Machine-learning estimates, not calculations

## 2H-MoS2, Be_Mo–N_S complex
surrogate HSE06 results
association energy ((Be_Mo-N_S)^{-2} from Be_Mo^{-1} + N_S^{-1}, positive = bound): -0.11 eV

## wurtzite GaN [P63mc], Y on Ga's site next to interstitial Ga
ML-estimated HSE06 results
association energy (EF = Ev + Eg/2, positive = bound): 1 eV